Values estimated by a neural network (not calculations).

Formula & Space group & Case & Functional & Result \\
\hline
ordered Dy2Si1.75Ge0.25O7 & Pc, No. 7 & at 300 K & ML-r2SCAN & lattice thermal conductivity without isotope scattering 2.36 W/(m K) \\
Bi2LuO4Cl & P4/mmm, No. 123 & at 300 K & ML-r2SCAN & lattice thermal conductivity without isotope scattering 6.5 W/(m K) \\
ordered Rb0.5K1.5CuAs & Pm, No. 6 & - & ML-r2SCAN & direction-averaged phonon thermal conductivity of the isotopically pure crystal at 300 K from the Boltzmann transport equation with r2SCAN 0.89 W/(m K) \\
trilithium niobate & P2/c, No. 13 & at 300 K & ML-r2SCAN & lattice thermal conductivity without isotope scattering 3.11 W/(m K) \\
V2Th2O9 & P-3m1, No. 164 & temperature: 300 & ML-r2SCAN & direction-averaged phonon thermal conductivity of the isotopically pure crystal at 300 K from the Boltzmann transport equation with r2SCAN 2.57 W/(m K) \\
BeZnHg8Se5S5 & Cmc21 & at 300 K & ML-r2SCAN+rVV10 & lattice thermal conductivity without isotope scattering 0.35 W/(m K) \\
Bi2SeS2 & P321, No. 150 & - & ML-r2SCAN+rVV10 & direction-averaged phonon thermal conductivity of the isotopically pure crystal at 300 K from the Boltzmann transport equation with r2SCAN 1.45 W/(m K) \\
NbAlSr4O8 & Cmmm, No. 65 & at 300 K & ML-r2SCAN & lattice thermal conductivity without isotope scattering 5.9 W/(m K) \\